Machine-learning estimates, not calculations

According to ML-estimated r2SCAN+rVV10, the CsCl-type NdCd(100)/trigonal PtSe2(0001) interface has an interfacial work of separation of 2.42 J/m². At the ML-estimated r2SCAN+rVV10 level, the cubic PdCu3(110)/TiO2(101) (I4_1/amd) interface (remark: this method failed a lab check: work of separation) shows an interfacial work of separation of 1.16 J/m². According to ML-estimated r2SCAN+rVV10, the tetragonal AgInS2(110)/cubic BaSnO3(110) interface has an interfacial work of separation of 1.44 J/m². According to ML-estimated r2SCAN+rVV10, the D03 LaMg3(110)/β-W(110) interface has an interfacial work of separation of 3.3 J/m². According to ML-estimated r2SCAN+rVV10, the rhombohedral BaSiF6(11-20)/cubic AlAs(110) interface has an interfacial work of separation of 0.27 J/m². According to ML-estimated r2SCAN+rVV10, the rhombohedral LaCuO3(10-14)/perovskite YScO3(001) interface (remark: this method failed a lab check: work of separation) has an interfacial work of separation of 2.9 J/m². At the ML-estimated r2SCAN+rVV10 level, Pnma ZrPtGe(100) on P63/mmc Mo2GaC(0001) shows an interfacial work of separation of 4.19 J/m². At the ML-estimated r2SCAN+rVV10 level, the cubic ScPt(111)/cubic HfO2(111) interface (remark: this method failed a lab check: work of separation) shows an interfacial work of separation of 1.43 J/m².